However they are worded, all statements below give machine-learned estimates of the named method's results, not calculations or measurements. Some random noise has been added.

In the case of Nb on In's site next to Pt on In's site in InGaZnO4 (P2/m, an ordered alloy), the binding energy (positive if they attract) (between neutral defects) from ML-HSE is -0.21 eV.
In the ML-r²SCAN description of Ni3Sn4 on Ge (110) with sulfur at an interstitial site at the interface (remark: an idealized interface), the dopant segregation energy is about -2.9 eV.
Modelling Sr replacing Ge complexed with N at an interstitial site in zinc-blende SiGe (alloy in an ordered configuration) with ML-HSE, one finds that the association energy for neutral pair from neutral constituents (positive if bound) is 2.90 eV.
For the neutral-pair binding energy (positive when the pair is more stable than its separate neutral parts) for nitrogen substituting for S and substitutional hafnium on the W site side by side in 1L WS2, the ML-HSE value is 0.9 eV.
The predicted relaxed film-substrate work of separation for Sn (100) deposited over silicon at a dose of 9.9e14 cm^-2 on Nb2O5 (111) (B-type pentoxide type) (remark: not checked against measurements), using ML-r²SCAN, is 0.8 J m-2.
For a defect pair of substitutional hafnium on the titanium site and substitutional germanium on the strontium site (Hf_Ti–Ge_Sr) in tetragonal strontium titanium oxide, the ML-HSE association energy for neutral pair from neutral constituents (> 0 is attractive) is 0.49 eV.
When Sb_C-Mg_C in C (Fd-3m) is treated with ML-HSE, the pair binding energy (neutral pair from neutral constituents, positive means attraction) is about 7.2 eV.
Evaluating the association energy (positive if bound) for neutral defects for Cl incorporated on the N sublattice complexed with a Cl interstitial defect in BN (boron nitride) (F-43m, no. 216) with ML-HSE gives 3.14 eV.
Based on ML-HSE, the association energy (neutral defects, isolated defects minus complex) for the Cu-Nb pair (Cu_i–Nb_Sc) in cubic scandia (Ia-3, No. 206) is estimated at 0.0 eV.
If ML-HSE is used for a molybdenum interstitial paired with a ruthenium interstitial in monoclinic HfO2 (P21/c), the resulting binding energy (> 0 is attractive) for neutral pair from neutral constituents is 1.0 eV.
